- (110)-oriented PrAlSi2 surface (space group F-43m, no. 216): ML-r2SCAN meta-GGA work function 3.73 eV